Estimates for ideal, clean interfaces

1. L12-ordered CuAu3(111) covered by full-Heusler Co2MnGe(110): ML-estimated r²SCAN+rVV10 work of separation (WoS) 2.84 J/m^2
2. B1 MgO(100) covered by trigonal Pr2O2Se(0001): ML-estimated r²SCAN+rVV10 work of separation (WoS) 0.73 J/m^2
3. Re(0001)/TiB(101) stack: ML-estimated r²SCAN+rVV10 (remark: this method has passed no lab check, and failed one on pairs that react) interfacial cleavage energy 4.54 J/m^2
4. Sb(0001) on BaWO4(101) (scheelite structure): ML-estimated r²SCAN+rVV10 (remark: this method failed a lab check: a work of adhesion's change between two substrates) interfacial cleavage energy 0.25 J/m^2
5. cubic TiC(100) covered by rutile-type RuO2(110): ML-estimated r²SCAN+rVV10 work of separation (WoS) 2.66 J/m^2
6. cubic TiC(100) covered by cubic LaPd3(100): ML-estimated r²SCAN+rVV10 work of separation (WoS) 3.05 J/m^2
7. cubic NiAl(111) covered by rhombohedral Ti5Al2C3(0001): ML-estimated r²SCAN+rVV10 work of separation (WoS) 4.32 J/m^2
8. Fm-3m PtSn2(110) on Im-3m W(110): ML-estimated r²SCAN+rVV10 work of separation (WoS) 3.32 J/m^2
9. Cr(110)/Ru-terminated RuSi(111) stack: ML-estimated r²SCAN+rVV10 (remark: this method has passed no lab check, and failed one on pairs that react) interfacial cleavage energy 4.03 J/m^2
10. Pnma NiGe(101) on P63/mmc Ti2AlN(0001): ML-estimated r²SCAN+rVV10 work of separation (WoS) 4.59 J/m^2
11. Fm-3m TaN(100) on R3m GeTe(11-20): ML-estimated r²SCAN+rVV10 (remark: this method failed a lab check: work of separation) work of separation (WoS) 1.17 J/m^2
12. trigonal SrSb2O6(11-20) covered by hexagonal K3Bi(0001): ML-estimated r²SCAN+rVV10 work of separation (WoS) 0.84 J/m^2
13. Im-3m Mo(111) on Pm-3n Nb3Sn(111): ML-estimated r²SCAN+rVV10 work of separation (WoS) 5.34 J/m^2
14. orthorhombic Ag2SO4(001) covered by delafossite PtCoO2(0001): ML-estimated r²SCAN+rVV10 (remark: this method failed a lab check: work of separation) work of separation (WoS) 2.42 J/m^2
15. Pb(001) on YB6(111) (calcium hexaboride structure): ML-estimated r²SCAN+rVV10 (remark: this method has passed no lab check, and failed one on pairs that react) interfacial cleavage energy 0.71 J/m^2
16. orthorhombic SnS(100) covered by A-Nd2O3(01-11): ML-estimated r²SCAN+rVV10 work of separation (WoS) 0.57 J/m^2